Estimates, from a fitted model

For each compound: ML-estimated fundamental gap [electron-volts]; ML-estimated melting point [K]; ML-estimated bulk modulus B [gigapascals]; ML-estimated average volume per atom [Å³]; ML-estimated coefficient of thermal conductivity [W/(m K)]
NaCu3ZrS4, 2.30 1300 52 20.0 1.35
CdPr2S4 (Fd-3m), 2.30 1711 69 26.0 1.86
RbCd0.96Be0.04AsS3, 2.48 858 20.7 27.1 0.68
Eu12SiB6O29, 3.50 1845 129 12.39 3.56
BaCs0.03H3Rb0.97 (Pm-3m), 4.35 941 17.2 22.8 2.13
CdZn2F6, 7.06 1175 93 12.25 3.44
Dy4Ge3S6O6 (R-3), 3.22 1534 80 18.26 2.08
Gd1.97Nd0.03Mo2O7 (Fd-3m), 0.70 1981 158 12.62 3.66
Ru0.98Fe0.02S1.92, 1.32 1865 191 14.61 17.2
YLa3Se6, 1.41 1862 67 26.9 1.03
MnAsClO2, 3.58 931 43.6 17.12 1.97
K4Zn2Si4PdSe13, 1.95 974 23.1 27.4 0.87
Ba3.2Sr12.8Ta5N19, 2.17 1748 73 19.18 1.75
NaBiTe2O6, 3.29 1047 41.9 15.95 0.97
MgTa2Be3O9, 4.94 1874 182 9.77 4.44
Al0.2Ga0.8Br3, 4.40 406 9.5 33.3 0.90
Ni4Ge3S9Br2, 1.54 1094 29.2 20.7 2.55
Mg0.92Ba0.08F2, 11.29 1360 85 11.54 6.0
Ca0.92Mg0.08CO3, 6.90 1325 75 11.66 2.41
Bi2S0.6Se2.4, 0.39 983 42.5 27.8 0.89
TaPO, 1.00 1979 219 13.58 7.5
Y4InSbS9, 1.96 1462 63 22.4 0.84
K0.9Tl0.1SmGeSe4, 2.10 1158 24.5 28.7 0.79
CaAg2GeS4, 1.92 1147 48.1 21.7 0.63
TlVS2, 0.72 1274 51 20.6 1.30
Na0.45Tl0.55AsS2, 2.20 668 20.2 24.8 0.82
NaNb2AsO8 (P21), 3.61 1354 75 13.12 2.09
AsO0.08S0.92, 2.27 579 11.8 24.8 1.21
BaSb2O4 (P2_1/c), 3.33 1153 29.0 19.47 1.76
NaSr2Cu3S5, 0.80 1209 54 19.87 1.05
Cs2ZnSi3S8 (P21/c), 4.20 1009 20.1 26.8 0.93
Li0.09Na0.91AsSe2, 1.72 692 21.3 25.4 0.81